Estimates, from a fitted model

Columns: ML-estimated bandgap [eV]; ML-estimated Debye temperature [kelvin]; ML-estimated volume per atom [Å³]
Na2Nb4S4O19: 3.5, 370, 13.8
Sn0.9Ca0.1Se: 0.8, 200, 27
KYbV2O7: 3.0, 350, 15.2
Na0.25K0.75F [Fm-3m]: 10.4, 350, 17.4
Sr1.99Ba0.01CoO2Cu1.98S2: 2.0, 280, 15.7
ordered Al0.5Ga0.5Sb: 1.2, 280, 29
CsTb9Mg4Se18: 2.1, 210, 28
NaZn4(BO3)3: 2.5, 410, 11.7
AuI2: 1.2, 110, 35
Al3BrO4: 6.8, 590, 12.5
CsSmBeBi0.3Te2.7: 1.4, 150, 35
KErZnS3: 3.3, 250, 24
RbSnCl0.5Br2.5: 2.4, 140, 36
H4AuNCl4: 2.7, 160, 16.8
TmLuTlAgTe4: 1.0, 160, 30
Na2Ni3Sn2S8: 1.0, 270, 19.6
As0.8P0.2: 0.36, 240, 22
K2PdBr6: 1.6, 140, 30
YbBiO3: 3.3, 310, 14.5
Zn0.93Ca0.07O: 3.3, 410, 12.3
NaNdO2: 5.1, 400, 15.2
Cu3K0.45Na0.55Sn2O6: 2.2, 360, 13.6
Cs2Hg3Ge2S8: 2.8, 150, 28
Dy3TmS5.82Se0.18: 2.2, 270, 23
KTaS3: 1.1, 220, 24
MgAl0.8Ga1.2S4: 3.7, 360, 20
Rb2VCu2Se4 [P4_2/mcm]: 1.5, 190, 26
RbAgGe2Se4 [Cmcm]: 1.7, 160, 28
Li2V3H2IO11: 2.7, 350, 12.2
Hg3Bi2(SeCl4)2: 3.1, 130, 27
Cs5P2Sb3O15: 4.5, 240, 18.4
Mn0.1Co0.9Se [P63mc]: 0.9, 250, 18.3